ML estimates for known or invented materials (not first-principles results)

When the (001) face of SnIr₂O₆ (C2/c, monoclinic) is calculated with ML-r2SCAN, the surface energy is 1.3 J m⁻².
When the (110) face of Ta₃Nb₂Fe₂ (I4/mmm, tetragonal) is calculated with ML-r2SCAN, the surface energy is 2.5 J m⁻².